Estimated by a model fitted to DFT

{"formula": "Pnma NiSi(001) on P-3m1 HfTe2(0001)", "xc": "ML-predicted r2SCAN+rVV10", "interface separation energy [J m-2]": 0.69}
{"formula": "Ca (111)–RuO2 (101) interface", "xc": "ML-predicted r2SCAN+rVV10", "remark": "this method has passed no lab check, and failed one on pairs that react", "work of interfacial separation per unit area [J m-2]": 3.43}
{"formula": "NbRh3 (100)/PtCoO2 (0001)", "xc": "ML-predicted r2SCAN+rVV10", "interface separation energy [J m-2]": 6.68}
{"formula": "Sr3BiN (110)/cubic GeTe (110)", "xc": "ML-predicted r2SCAN+rVV10", "interface separation energy [J m-2]": 0.83}
{"formula": "NbSi2 (0001)/Zr5Si3 (0001)", "xc": "ML-predicted r2SCAN+rVV10", "interface separation energy [J m-2]": 3.75}
{"formula": "YB6 (111)/hexagonal NbN (10-11)", "xc": "ML-predicted r2SCAN+rVV10", "interface separation energy [J m-2]": 2.66}
{"formula": "I4/mmm In(101) on I-42d CuInSe2(101)", "xc": "ML-predicted r2SCAN+rVV10", "remark": "this method failed a lab check: work of separation", "interface separation energy [J m-2]": 0.73}
{"formula": "Pm-3m YZn(100) on R-3m Ti5Al2C3(0001)", "xc": "ML-predicted r2SCAN+rVV10", "interface separation energy [J m-2]": 3.43}
{"formula": "Zr (10-11)/Ba2PbO4 (112)", "xc": "ML-predicted r2SCAN+rVV10", "remark": "this method failed a lab check: work of separation", "interface separation energy [J m-2]": 4.04}
{"formula": "LaMg (110)/CeO2 (110)", "xc": "ML-predicted r2SCAN+rVV10", "remark": "this method failed a lab check: work of separation", "interface separation energy [J m-2]": 2.88}
{"formula": "Ag (111)/AgInSe2 (110)", "xc": "ML-predicted r2SCAN+rVV10", "remark": "this method failed a lab check: work of separation", "interface separation energy [J m-2]": 0.94}
{"formula": "F-43m GaAs(110) on P43212 Cu2S(100)", "xc": "ML-predicted r2SCAN+rVV10", "interface separation energy [J m-2]": 0.68}